Y12Zr4MnNb3Fe12 (space group P4/mmm) was studied in ML-r²SCAN, where its αV/3 at 300 K equals 9.6 ppm/K.